None of the values below was calculated or measured; each is a machine-learned estimate of what the named method would yield. Some random noise has been added.

For the binding energy (positive if they attract) (between neutral defects) for a complex of Bi on the S site and C on the S site in cubic ZnS, the ML-HSE06 value is about 1.5 eV.
With exchange and correlation described by ML-r²SCAN, the work of separation for the W(110)-on-WSi2(101) (molybdenum disilicide type) interface carrying 13.6 atoms/nm² of Zr (remark: not checked against measurements) is 3.3 J/m2.
With the ML-HSE06 functional, the incremental interstitial binding energy for an interstitial Nb atom attached to a complex of one vacancy and three S on adjoining lattice sites in germanium (Ge) (remark: all defects neutral) works out to 2.1 eV.
Evaluating the Eb for neutral pair from neutral constituents (energy cost of separating the pair) for interstitial H next to interstitial Ta in zinc-blende ZnSe (F-43m) with ML-HSE06 gives 2.3 eV.
This section concerns F on Sb's site next to interstitial H in zinc-blende GaSb (F-43m), whose association energy (neutral defects, energy cost of separating the pair) in ML-HSE06 is about 2.0 eV.
When YB6(111) (calcium hexaboride type) coated with Sb(0001), with Mg at an areal density of 7.8 nm^-2 at the boundary (remark: this method has passed no lab check, and failed one on pairs that react) is treated with ML-r2SCAN+rVV10, the interfacial work of separation (both surfaces relaxed, impurity retained by the one that binds it more strongly) is about 0.9 J/m2.
The ML-r²SCAN prediction for the interfacial segregation energy (energy at the preferred interface site, taking the semiconductor interior as zero) of an interface between Pd and SiGe(110) containing the C_Si substitutional defect (remark: an idealized interface) is -1.0 eV.
The ML-r²SCAN prediction for the relaxed work of adhesion of Pb(111)/AlPO4(10-12) (berlinite type) with B at a coverage of 0.85 ML between film and substrate (remark: not checked against measurements) is 0.2 J/m2.
